Surrogate-model predictions

At the ML-estimated r2SCAN+rVV10 level, Fm-3m HfN(100) on Pm-3m Mg3NF3(100) (remark: this method failed a lab check: work of separation) shows an ideal work of separation (W_sep) of 0.9 J/m^2.